Estimated by a model fitted to DFT

Fm-3m copper (100) grown on Fm-3m silver (100)
functional: ML-estimated r2SCAN+rVV10
work of separation: 2.7 J m⁻²

Fm-3m Rh2P(100) on Fm-3m ScAs(100)
functional: ML-estimated r2SCAN+rVV10
work of separation: 3.7 J m⁻²

Pm-3m Pd3Sn (111) grown on C2/m niobium diantimonide (10-1)
functional: ML-estimated r2SCAN+rVV10
work of separation: 1.7 J m⁻²

Pnma germanium selenide (001) grown on R-3c lanthanum aluminate (10-14)
functional: ML-estimated r2SCAN+rVV10
work of separation: 0.7 J m⁻²

P63/mmc K3As(10-10) on R-3m Ba3As2O8(0001)
functional: ML-estimated r2SCAN+rVV10
work of separation: 0.8 J m⁻²

P-6m2 tungsten mononitride (0001) grown on C2/c Cu6Sn5 (001)
functional: ML-estimated r2SCAN+rVV10
work of separation: 3.7 J m⁻²

Fm-3m strontium chloride (110) grown on Fm-3m rubidium telluride (110)
functional: ML-estimated r2SCAN+rVV10
work of separation: 0.4 J m⁻²

Tl(0001) on MoB2(10−14) (rhombohedral MoB2 structure)
functional: ML-estimated r2SCAN+rVV10
remark: this method has passed no lab check, and failed one on pairs that react
work of separation: 1.6 J m⁻²

Pm-3m SmRh (110) grown on P4_2/mnm titanium dioxide (100)
functional: ML-estimated r2SCAN+rVV10
remark: this method failed a lab check: work of separation
work of separation: 1.8 J m⁻²

Pm-3n trivanadium silicide (100) grown on Fm-3m lutetium nitride (100)
functional: ML-estimated r2SCAN+rVV10
remark: this method failed a lab check: work of separation
work of separation: 2.6 J m⁻²

Cmc2_1 molybdenum diphosphide (010) grown on P-42_1c tetrapalladium sulfide (100)
functional: ML-estimated r2SCAN+rVV10
work of separation: 3.1 J m⁻²

P6_3/mmc beryllium (0001) grown on I4/mmm strontium peroxide (001)
functional: ML-estimated r2SCAN+rVV10
remark: this method failed a lab check: work of separation
work of separation: 1.8 J m⁻²